Machine-learning estimates, not calculations

crystal & space group & case & functional & remark & result \\
\hline
3C-SiC & F-43m & Ga on C's site next to P on Si's site & estimated DFT-HSE06 & - & complex binding energy (isolated defects minus complex) for Ga_C^• + P_Si^• → (Ga_C–P_Si)^•• 0.32 eV \\
quartz (SiO2) & P3_221 & Fe–Na complex (Fe_i–Na_i) & surrogate DFT-HSE06 & shallow levels aren't counted & transition level ε(+1/-1) measured from the VBM 6.44 eV \\
β-Ga2O3 & - & Al–Cr complex (Al_Ga–Cr_i) & surrogate DFT-HSE06 & - & complex binding energy (isolated defects minus complex) for Fermi level at the host's own trapped hole's level 0 eV \\
zinc-blende BN & - & Br hopping between interstitial positions, 1+ charge state & estimated DFT-r2SCAN & - & migration barrier 2.82 eV \\